Surrogate-model predictions for real and hypothetical materials:

Within ML-r²SCAN on a learned potential's paths, Mn vacancy hopping in Mn₃Ge (P6₃/mmc) (path: the easiest) is found to have a diffusion barrier of 0.8 eV.